Estimated by a model fitted to DFT

ordered Hf0.5Zr0.5O2 [Pc, #7], Cd atom occupying a Hf lattice site complexed with a Cu atom occupying a Zr lattice site (Cd_Hf–Cu_Zr), ordered mixed crystal; estimated DFT-HSE06; binding energy (positive if they attract) (Cd_Hf(-2) + Cu_Zr(-3) → Cd_Hf–Cu_Zr(-5)) -0.54 eV
diamond cubic Si [Fd-3m], In on Si's site next to interstitial N; surrogate DFT-HSE06; binding energy (positive if they attract) (In_Si(-1) + N_i(+1) → In_Si–N_i(0)) 1.09 eV